Calculated results with some random noise added

4H-SiC, Si vacancy paired with an extra, interstitial H atom; approximate HSE06 (remark: v_Si–H_i can rearrange into a lower defect; v_Si can rearrange into a lower defect); pair binding energy at total charge 0 4.33 eV